ML-r²SCAN+rVV10 with HSE06 band edges predicts that cubic AlP(111)B on an orthorhombic InVO4(010) substrate has a VBO (AlP relative to InVO4) of 2.22 eV.
ML-r²SCAN+rVV10 with HSE06 band edges gives β-PbF2(110) on a hexagonal MoS2(0001) substrate a VBO (PbF2 relative to MoS2) of -1.47 eV.
ML-r²SCAN+rVV10 with HSE06 band edges predicts that orthorhombic InS(010) on a trigonal BaMg2Bi2(0001) substrate, fit 2 has a VBO (InS relative to BaMg2Bi2) of -1.48 eV.
ML-r²SCAN+rVV10 with HSE06 band edges gives tetragonal LaCuOS(102) on a C-type Gd2O3(110) substrate (remark: 4f levels left out) a VBO (LaCuOS relative to Gd2O3) of 2.48 eV.
ML-r²SCAN+rVV10 with HSE06 band edges predicts that rhombohedral Ca2AsI(10-14) on an orthorhombic MoO3(100) substrate has a VBO (Ca2AsI relative to MoO3) of 2.85 eV.
ML-r²SCAN+rVV10 with HSE06 band edges predicts that orthorhombic Rb2ZnCl4(010) on a tetragonal Li2CN2(101) substrate has a VBO (Rb2ZnCl4 relative to Li2CN2) of -2.44 eV.
ML-r²SCAN+rVV10 with HSE06 band edges predicts that trigonal Li2ZrF6(10-11) on a trigonal Ge2Sb2Te5(0001) substrate has a VBO (Li2ZrF6 relative to Ge2Sb2Te5) of -6.76 eV.
ML-r²SCAN+rVV10 with HSE06 band edges gives Fm-3m Xe(111) on I41/amd ScSbO4(100) a VBO (Xe relative to ScSbO4) of 0.48 eV.